Rough figures, taken from calculations and perturbed at random

Calculations on the Ga_Si–F_i pair in zinc-blende SiGe (space group F-43m) (ordered mixed crystal) with approximate HSE06 (remark: Ga_Si–F_i(0) can rearrange into a lower defect; Ga_Si–F_i can rearrange into a lower defect; F_i can rearrange into a lower defect) yield a binding energy (positive if they attract) (between neutral defects) of 1.1 eV. With approximate HSE06, we obtain for the B_Si–Sc_Si pair in 4H-SiC (space group P63mc) a binding energy (positive if they attract) (Fermi level at the valence band's top) of 1.37 eV. With approximate r2SCAN, we obtain for vacancy-mediated Ca diffusion on the Y sublattice in Y2O3 (space group Ia-3) (bixbyite, -4 charge state) (remark: The guest and the vacancy have formal charges of one sign, so they may repel, and be kept together only by the definition) a migration barrier (in all three dimensions) of 2.45 eV. Calculations on the Al_Si–B_Si pair in β-Si3N4 (space group P63/m) with approximate HSE06 yield a binding energy (positive if they attract) (Al_Si(-1) + B_Si(-1) → Al_Si–B_Si(-2)) of -0.21 eV. Calculations on the C_As–Si_Ga pair in CuAu-I ordered InGaAs2 (ordered mixed crystal) with approximate HSE06 (remark: C_As–Si_Ga(0) can rearrange into a lower defect) yield a binding energy (positive if they attract) (between neutral defects) of 1.52 eV. Calculations on vacancy-mediated Sn diffusion on the Si sublattice in Si (neutral) with approximate HSE06 (remark: In r2SCAN, at the lowest form, the triplet lies only +0.04 eV from the closed shell before it relaxes, and it has a path only in the smaller cell) yield a migration barrier (in all three dimensions) of 1.86 eV. Calculations on the F_O–W_Hf pair in HfZrO4 (space group Pc) (ordered mixed crystal) with approximate HSE06 yield a transition level above valence band (0/-1) of 4.85 eV. Calculations on the Mg_Al–Sc_Al pair in AlN with approximate HSE06 yield a transition level above valence band (0/-1) of 0.04 eV.